Values estimated by a neural network for real and hypothetical materials

According to ML-r²SCAN with HSE06 band edges, F on S's site in TiSnSi2S7 (space group C2) (in the growth that favours it most) (remark: further charges may be stable) has a charge-state -1 formation energy (EF at the VB maximum) of 2.50 eV.